Estimated by a model fitted to DFT

crystal	theory	W_sep [J/m^2]
HfSi2 (001) [Cmcm]/ThN (100) [Fm-3m] interface	surrogate r²SCAN+rVV10	2
FeSn (10-10) [P6/mmm]/SrPd5 (0001) [P6/mmm] interface	surrogate r²SCAN+rVV10	3.2